Machine-learning estimates, not calculations

[surrogate HSE06] bixbyite In2O3, Na on the In sublattice adjacent to Si substituting for In (remark: shallow levels aren't counted): +2/+1 ionization level above the VBM = 0.17 eV
[ML-estimated HSE06] alpha-quartz SiO2 (space group P3221), Sr-on-Si substitution as a nearest neighbour of one Ga atom in place of a host Si atom: Fermi-level-dependent binding energy at mid-gap = -0.91 eV
[surrogate HSE06] zinc-blende GaAs (space group F-43m), Ca_Ga-Re_Ga pair: binding energy (positive if they attract) (Ca_Ga(-1) + Re_Ga(+2) → Ca_Ga–Re_Ga(+1)) = 0.63 eV
[surrogate HSE06] diamond, nearest-neighbor pair of Se at a C site and Pd substituting for C: binding energy (positive if they attract) (Pd_C(-1) + Se_C(0) → Pd_C–Se_C(-1)) = 3.63 eV
[ML-predicted HSE06] HfZrO4 (space group Pc), 1NN complex of one As atom in place of a host Zr atom with an extra O atom between lattice sites, an ordered alloy: binding energy when E_F lies at mid-gap = 0.87 eV
[estimated HSE06] 2H-AlN, nearest-neighbour configuration of Ga occupying one Al site and an interstitial Na atom: binding energy associated with Ga_Al(0) + Na_i(+1) → Ga_Al–Na_i(+1) = 0.09 eV
[estimated HSE06] rutile SnO2, nearest-neighbour configuration of Ta on the Sn sublattice and Ta at a site normally held by Sn: binding energy associated with Ta_Sn(+1) + Ta_Sn(+1) → Ta_Sn–Ta_Sn(+2) = -0.21 eV
[ML-estimated HSE06] α-Al2O3 (space group R-3c), Be on Al's site next to interstitial Ni: energy lowering upon pairing, Be_Al(-1) + Ni_i(+1) → Be_Al–Ni_i(0) = 1.1 eV
[ML-estimated HSE06] beta-Si3N4 (space group P63/m), single Ag atom replacing Si as a nearest neighbour of the Fe interstitial: fixed-charge binding energy for Ag_Si(-2) + Fe_i(+1) → Ag_Si–Fe_i(-1) = 2.52 eV
[ML-HSE06] wurtzite ZnO, substitutional Te on the O site in the first coordination shell of P substituting for O: neutral complex dissociation energy = 0.55 eV
[surrogate HSE06] rock-salt MgO, Co atom at an interstitial site, q = +2: migration enthalpy = 0.56 eV
[ML-estimated r2SCAN] InP, Zr atom at an interstitial site in the 0 charge state, zinc-blende: kinetic barrier to long-range diffusion = 1.36 eV
[ML-predicted HSE06] rutile TiO2, O substituting for Ti paired with the Re_Ti substitutional defect at nearest-neighbour distance: binding energy of the neutral pair = 1.07 eV
[ML-predicted HSE06] wurtzite BeO, single Y atom replacing Be paired with W occupying one Be site at nearest-neighbour distance: neutral complex dissociation energy = 2.06 eV
[ML-predicted HSE06] β-Ga2O3, Sr on Ga's site next to interstitial Ga (remark: shallow levels aren't counted): +2/0 level relative to the VBM = 4.03 eV
[ML-HSE06] 4H-SiC (space group P63mc), first-neighbour pair formed by Ta at a site normally held by C and a single F interstitial (remark: shallow levels aren't counted): +2/+1 thermodynamic level (from VBM) = 0.62 eV
[estimated HSE06] wurtzite GaN (space group P63mc), zirconium substituting for gallium beside beryllium in place of one gallium atom: pair binding energy for a Fermi level at the conduction band's bottom = 0.6 eV
[surrogate HSE06] Y3Al5O12, interstitially diffusing Fe with charge 0, garnet: migration barrier = 0.48 eV
[ML-estimated HSE06] monoclinic HfO2, complex of an extra, interstitial Cr atom and an O interstitial (remark: shallow levels aren't counted): location of ε(0/-1) above the valence band edge = 3.47 eV
[ML-predicted HSE06] rhombohedral LaAlO3 (space group R-3c), As_La-F_i pair (remark: shallow levels aren't counted): thermodynamic +1/-1 level above the valence band = 2.57 eV
[estimated HSE06] cubic Y2O3 (space group Ia-3), C on O's site next to S on O's site (remark: shallow levels aren't counted): (+4/+2) level measured from the valence band maximum = 2.64 eV
[estimated HSE06] tetragonal ZrO2, diffusing Au interstitials, q = +1: kinetic barrier to long-range diffusion = 1.55 eV
[ML-predicted HSE06] crystalline InGaZnO4, with Ga and Zn ordered in rows, Ti on the Ga sublattice directly beside a single Ca atom replacing In (remark: shallow levels aren't counted): distance of the +1/0 level below the conduction band = 2.83 eV
[ML-HSE06] germanium, Sb_Ge-C_i complex: binding energy (positive if they attract) (between neutral defects) = 0.56 eV